Estimated by a model fitted to DFT

compound & method & remark & work of separation [J/m²] \\
\hline
C2/m CuAl(10-1) on Pmmn CuTe(001) & estimated r2SCAN+rVV10 & - & 0.81 \\
TiAl₃(001) [I4/mmm] grown on LaCuOSe(102) [P4/nmm] & estimated r2SCAN+rVV10 & this method failed a lab check: work of separation & 1.58 \\
La₂O₂Se(0001) [P3̄m1] grown on LaSeF(0001) [P6₃/mmc] & estimated r2SCAN+rVV10 & - & 1.1 \\
Fm-3m PaN(100) on R-3c Al2O3(11-23) & estimated r2SCAN+rVV10 & this method failed a lab check: work of separation & 1.76 \\
Lu(0001) [P6₃/mmc] grown on NdHg(110) [Pm3̄m] & estimated r2SCAN+rVV10 & - & 2.27 \\
KLaS₂(101̄4) [R3̄m] grown on CdZnTe₂(100) [P4̄m2] [zincblende (110)] & estimated r2SCAN+rVV10 & - & 0.45 \\
NiSi₃P₄(101) [I4̄2m] grown on BiO₂(100) [C2/c] & estimated r2SCAN+rVV10 & - & 2.69 \\
P63/mmc Hf3Al3C5(0001) on P4/mmm FePt(101) & estimated r2SCAN+rVV10 & - & 3.49 \\
LiF(001)/Cu(001) interface & estimated r2SCAN+rVV10 & this method failed a lab check: a work of adhesion's change between two substrates & 0.37 \\
SrRuO₃(010) [Pnma] grown on InTe(100) [Fm3̄m] & estimated r2SCAN+rVV10 & - & 1.24 \\
P4/nmm BiOF(001) on Fd-3m Si(110) & estimated r2SCAN+rVV10 & - & 0.95 \\
Co₂B(110) [I4/mcm] grown on ZrRh₃(110) [Pm3̄m] & estimated r2SCAN+rVV10 & - & 4.05 \\
Pm-3m CoGa(111) on Im-3m W(110) & estimated r2SCAN+rVV10 & - & 4.95 \\
Ru₂Si(010) [Pnma] grown on BN(110) [F4̄3m] & estimated r2SCAN+rVV10 & this method failed a lab check: work of separation & 2.06 \\
MoSi₂(110) [I4/mmm] grown on MgAu(111) [Pm3̄m] & estimated r2SCAN+rVV10 & - & 2.53 \\
Pm-3m LuMg(110) on Pca21 ZrO2(210) & estimated r2SCAN+rVV10 & this method failed a lab check: work of separation & 2.09 \\
Ru(0001) on NiSi2(111) (fluorite structure) & estimated r2SCAN+rVV10 & this method has passed no lab check, and failed one on pairs that react & 4.4 \\
Mo(110) [Im3̄m] grown on BeF₂(101̄0) [P3₁21] & estimated r2SCAN+rVV10 & this method failed a lab check: work of separation & 0.79 \\
Cu₃TaS₄(100) [P4̄3m] grown on Cu₂HgGeS₄(001) [I4̄2m] & estimated r2SCAN+rVV10 & - & 0.96 \\
GaP(111)B [F4̄3m] grown on TiO₂(100) [P4₂/mnm] & estimated r2SCAN+rVV10 & - & 0.57 \\
ZrO₂(001) [P4₂/nmc] grown on PtS(110) [P4₂/mmc] & estimated r2SCAN+rVV10 & - & 1.05 \\
Pm-3m TiTc(111) on Fm-3m TiN(100) & estimated r2SCAN+rVV10 & - & 2.98 \\
Pbcn V2C(110) on I41/a HfGeO4(001) & estimated r2SCAN+rVV10 & this method failed a lab check: work of separation & 2.92 \\
P6/mmm BaAg5(0001) on Pm-3m HoTl(111) & estimated r2SCAN+rVV10 & - & 1.82 \\
Ti₃SiC₂(0001) [P6₃/mmc] grown on HfB₂(0001) [P6/mmm] & estimated r2SCAN+rVV10 & - & 7.81 \\
P4/mmm TaRu(110) on R-3m MoB2(10-11) & estimated r2SCAN+rVV10 & - & 5.13 \\
I4/mcm Mo2B(001) on Fm-3m CaF2(110) & estimated r2SCAN+rVV10 & this method failed a lab check: work of separation & 0.77 \\
InSb(110) [F4̄3m] grown on OsSi(110) [P2₁3] & estimated r2SCAN+rVV10 & - & 1.96 \\
LiYF₄(112)/Pb(001) interface & estimated r2SCAN+rVV10 & this method failed a lab check: a work of adhesion's change between two substrates & 0.25 \\
Fd-3m MgCu2(110) on Pm-3m CoAl(110) & estimated r2SCAN+rVV10 & - & 3.34 \\
LaZn₅(0001) [P6/mmm] grown on BaCO₃(001) [Pnma] & estimated r2SCAN+rVV10 & this method failed a lab check: work of separation & 0.65 \\
V(110) [Im3̄m] grown on ZrGe(010) [Pnma] & estimated r2SCAN+rVV10 & - & 3.81 \\